Properties predicted by machine learning for real and hypothetical materials (not calculations)

Calculations on Mo on Hf's site in HfO2 [Pca21] with ML-r2SCAN with HSE06 band edges (remark: further charges may be stable) yield a trap level E_t − E_v (+/0) of 2.74 eV.